# Approximate values from a learned model (not simulated directly)

formula  symmetry  system  functional  result
AgMgAcAs2  P3m1  -  ML-r2SCAN shifted to the HSE06 gap  direct absorption edge (α = 10 μm⁻¹) 2.02 eV
YMgPd4  Pmn21  -  ML-r2SCAN  transverse wave speed c_T 2.18 km s⁻¹
AuHfO5N  Pbcn  (110)-oriented surface, from the bulk band edges  ML-r2SCAN  electron affinity (EA) 5.19 eV
SnBaS3  Cmcm  -  ML-r2SCAN shifted to the HSE06 gap  birefringence Δn at 589 nm 0.203